Machine-learning estimates, not calculations

1. P-3m1 ZrS2(0001) on P63/m Sr3GaN3(0001): ML-predicted r2SCAN+rVV10 ideal work of separation 0.57 J m⁻²
2. NbC (100) on a CuSe2 (010) substrate: ML-predicted r2SCAN+rVV10 ideal work of separation 0.94 J m⁻²
3. ZnAl2Se4 (100) on a KH (100) substrate: ML-predicted r2SCAN+rVV10 ideal work of separation 0.26 J m⁻²
4. Fe3C (010) on a HoHg (110) substrate: ML-predicted r2SCAN+rVV10 ideal work of separation 2.9 J m⁻²
5. R-3m RbLaSe2(0001) on Pnma GaO2H(100): ML-predicted r2SCAN+rVV10 ideal work of separation 0.23 J m⁻²
6. Hf3Ge2 (111) on a RbLuS2 (10-11) substrate: ML-predicted r2SCAN+rVV10 (remark: this method failed a lab check: work of separation) ideal work of separation 1.08 J m⁻²
7. P212121 ZnO2H2(010) on R-3c Al2O3(0001): ML-predicted r2SCAN+rVV10 ideal work of separation 2.09 J m⁻²
8. Zr3AlN (010) on a NaF (100) substrate: ML-predicted r2SCAN+rVV10 (remark: this method failed a lab check: work of separation) ideal work of separation 0.8 J m⁻²
9. PaIr3 (111) on a TiC (100) substrate: ML-predicted r2SCAN+rVV10 ideal work of separation 2.83 J m⁻²
10. Im-3m W(110) on Pm-3m TiIr3(110): ML-predicted r2SCAN+rVV10 ideal work of separation 5.8 J m⁻²
11. Rb2Te (111) on a Zr2N2S (0001) substrate: ML-predicted r2SCAN+rVV10 ideal work of separation 0.41 J m⁻²
12. TaRu (101) on a BaMg2Sb2 (10-11) substrate: ML-predicted r2SCAN+rVV10 (remark: this method failed a lab check: work of separation) ideal work of separation 1.62 J m⁻²